Approximate values: calculated results with some random noise added.

Turning to interstitial Ar diffusion in ordered zinc-blende SiGe (F4̄3m, charge state 0), the approximate HSE06 migration barrier (in all three dimensions) amounts to about 1.66 eV.
Our approximate HSE06 estimate of the migration barrier (along [0 1 0]) for Sn migration by the interstitial mechanism in YF3 (Pnma, orthorhombic, charge +4) is about 1.02 eV.
Checked the approximate HSE06 migration barrier (in all three dimensions) for V(O)-mediated S(O) diffusion in garnet Y₃Al₅O₁₂ (Ia3̄d, charge state +2) and got about 2.7 eV.
Our approximate r²SCAN estimate of the migration barrier (along [0 0 1]) for interstitial Cr diffusion in α-quartz SiO₂ (P3₂21, charge state 0, unpaired electrons: 4) is 0.9 eV.
At the approximate r²SCAN level, the migration barrier (along [0 0 1]) for interstitial Cl diffusion in rutile SnO₂ (P4₂/mnm, charge state -1) is about 0.35 eV.
Note on interstitial Ta diffusion in wurtzite GaN (P6₃mc, charge state +3) (remark: In r2SCAN a form with the displaced host atom further from the guest, or the host further rearranged, lies up to 0.2 eV below the lowest compact form): migration barrier (within the (0 0 1) plane) with approximate HSE06 is about 1.62 eV.
Evaluating the migration barrier (in all three dimensions) for V(N)-mediated S(N) diffusion in zinc-blende BN (F4̄3m, charge state +2) with approximate HSE06 gives about 7.04 eV.
In the approximate r²SCAN description of interstitial Mg diffusion in rutile TiO₂ (P4₂/mnm, charge state +2), the migration barrier (along [0 0 1]) is 0.98 eV.
With the approximate HSE06 functional, the migration barrier (in all three dimensions) for Ru migration by the interstitial mechanism in ZnS (F-43m, zinc-blende, charge +2) (remark: If the spin changes on the way, to 2 unpaired electrons, the barrier in r2SCAN in the smaller cell could be as low as 1.80 eV; If the spin changes on the way, to 4 unpaired electrons, the barrier in r2SCAN could be as low as 1.71 eV; If the spin changes on the way, to 4 unpaired electrons, the barrier in HSE06 could be as low as 1.87 eV) works out to 2.28 eV.
The approximate r²SCAN migration barrier (in all three dimensions) for V(Ca)-mediated Na(Ca) diffusion in fluorite-type CaF₂ (Fm3̄m, charge state -3) (remark: The guest and the vacancy have formal charges of one sign, so they may repel, and be kept together only by the definition) is about 2.4 eV.
Applied to interstitial Ru diffusion in monoclinic ZrO₂ (P2₁/c, charge state +4, unpaired electrons: 2), approximate HSE06 gives the migration barrier (along [1 0 1]) as about 3.2 eV.
System: V(Rh)-mediated Si(Rh) diffusion in fcc Rh (Fm3̄m); functional: approximate r²SCAN; migration barrier (in all three dimensions): about 0.97 eV.
Approximate HSE06 puts the migration barrier (in all three dimensions) for In migration by the interstitial mechanism in CaF2 (Fm-3m, fluorite-type, charge +1) (remark: r2SCAN's barrier changed by -0.34 eV from the smaller supercell to the larger, so it may not be converged in the cell's size) at about 1.6 eV.
